Predictions of a model fitted to DFT for possibly hypothetical materials:

ML-r2SCAN predicts that orthorhombic Ho₂InTcH₉ (space group C222₁) has a bulk modulus B of 84 GPa.
ML-r2SCAN with HSE06's shift gives amorphous Si64Li25B11 oxide (remark: a learned potential made the glass; this method failed a lab check) a predicted E_Tauc of 7.14 eV.